According to ML-r2SCAN+U, rhombohedral UBaBr$_6$ (R$\bar{3}$, No. 148) has an electron effective mass m* of 16 m0.
At the ML-r2SCAN+U level, tetragonal PdZnMgF$_6$ (P4$_2$nm, No. 102) shows an electron effective mass m* of 21 m0.